trigonal Sr4(SH)(OH)7 (P3m1); ML-DFT-HSE06; predicted band gap Eg 4.67 eV